Estimates, from a fitted model

# ML-estimated elastic constant c11 [GPa]; ML-estimated linear thermal expansion coefficient [10⁻⁶/K]; ML-estimated Debye temperature [K]; ML-estimated shear modulus [GPa]; ML-estimated formation enthalpy [eV/at.]
Ti₄Zn₆WO₁₆ 262 10.1 490 67 -2.5
Ba₃MnWBr₃F₉ 68 17.5 210 16.5 -3.1
Sr(BrO₃)₂ 56 33.6 260 16.2 -0.8
Li2Ge7N10 239 5.8 600 88 -0.40
GdAl₃ 123 14.9 360 48.0 -0.45
AgSe 51 18.4 150 11.2 -0.10
As₂Ca₃CoO₉ 141 11.4 430 38.6 -2.4
Al₀.₈₉₄Fe₂.₀₈₆O₄ 276 8.1 590 66 -2.2
Ge₃C 195 5.9 460 78 0.21
F₂ 6.3 44.1 160 3.52 -0.22
EuTi₀.₈₉Nb₀.₁₁O₃ 310 9.5 520 94 -3.4
Na2TcF6 61 25.4 320 17.6 -2.7
Co0.27Ir0.73O2 329 5.7 440 86 -0.9
Ca₃Eu 23.9 24.4 180 8.1 -0.06
Fm-3m Pd0.53Ni0.47 227 13.7 340 62 -0.04
W₃Sn₇ 184 11.4 260 57 0.08